1. Cu2ScSiSe3Te (P-1, No. 2): ML-HSE06 with spin-orbit coupling where it matters, averaged at 300 K, over all directions avg. m_h* at the HSE06 level 0.8 m_e
2. CsAsH2SeO3 (P-1): ML-r2SCAN meta-GGA hole effective mass 7 m_e
3. Mg8ZnSe9 (P3m1): ML-r2SCAN+rVV10 hole effective mass 1.6 m_e
4. Be2GdAsO6 (P21/m, No. 11): ML-r2SCAN meta-GGA hole effective mass 3.1 m_e
5. Na4Mg2Al3Ge2SbTe10 (Pm, No. 6): ML-r2SCAN+rVV10 hole effective mass 0.6 m_e
6. C9H7N3OS (P-1): ML-r2SCAN+rVV10 hole effective mass 7 m_e
7. RbIBrF (R3m): ML-r2SCAN+rVV10 hole effective mass 2.3 m_e
8. La2AgO4 (P21/c): ML-r2SCAN meta-GGA hole effective mass 5 m_e
9. Zn3CrSb2(PO4)6 (R3, No. 146): ML-r2SCAN+U hole effective mass 15 m_e
10. SrPdF6 (R-3): ML-r2SCAN meta-GGA hole effective mass 7 m_e
11. CaY2MnGe2S8 (P-1, No. 2): ML-r2SCAN meta-GGA hole effective mass 2.6 m_e
12. Mg2Sn2As3P (C2): ML-r2SCAN meta-GGA hole effective mass 0.5 m_e
13. BaCo2S3 (Cmcm, No. 63): ML-r2SCAN meta-GGA hole effective mass 2.0 m_e
14. Ca3GaAs3 (Pnma, No. 62): ML-r2SCAN+rVV10 hole effective mass 0.5 m_e
15. NaH13C11N4O3 (Pnma, No. 62): ML-r2SCAN+rVV10 hole effective mass 6 m_e
16. MgV6Zn2Pb3O24 (C2/c, No. 15): ML-r2SCAN+U hole effective mass 6 m_e
17. Cs2Rb3V5H10Cl40 (C2/c): ML-r2SCAN+rVV10 hole effective mass 11 m_e
18. RbKCa2As2 (P4mm, No. 99): ML-r2SCAN+rVV10 hole effective mass 3.1 m_e
19. Cs2AgVS4 (Fddd): ML-r2SCAN+rVV10 hole effective mass 1.9 m_e
20. C9H10FNO (P-1, No. 2): ML-r2SCAN+rVV10 hole effective mass 9 m_e
21. C14H16N2O4 (C2/c, No. 15): ML-r2SCAN+rVV10 hole effective mass 7 m_e
22. CaHf(AsO4)2 (C2/m, No. 12): ML-r2SCAN meta-GGA hole effective mass 3.0 m_e
23. C11H12O4Se2 (P-1, No. 2): ML-r2SCAN+rVV10 hole effective mass 4 m_e
24. KLa5C2Cl10 (P21/c, No. 14): ML-r2SCAN+rVV10 hole effective mass 12 m_e
25. Na4CdP2 (Pmn21, No. 31): ML-r2SCAN+rVV10 hole effective mass 1.0 m_e
26. Rb9Na3Hg8Cl8F20 (P-1, No. 2): ML-r2SCAN+rVV10 hole effective mass 6 m_e
27. Li4AuNbTe2O12 (P1, No. 1): ML-r2SCAN+U hole effective mass 4 m_e
28. H11C11BrN4O4 (P-1): ML-r2SCAN+rVV10 hole effective mass 8 m_e
29. Bi23Ge2AsO40 (P1, No. 1): ML-r2SCAN meta-GGA hole effective mass 8 m_e
30. K3RbAg4S3O (P-1, No. 2): ML-r2SCAN+rVV10 hole effective mass 1.8 m_e
31. Se18H32N8Sc6PtS4 (P-1, No. 2): ML-r2SCAN+rVV10 hole effective mass 5 m_e
32. Ac2Tb2ZrP2C9N6 (P63/mmc, No. 194): ML-r2SCAN meta-GGA hole effective mass 1.0 m_e